Surrogate-model predictions

- Cmcm CaAg (010) covered by Pm-3m YAg (110): ML-predicted r2SCAN+rVV10 work of separation per unit area 1.41 J m⁻²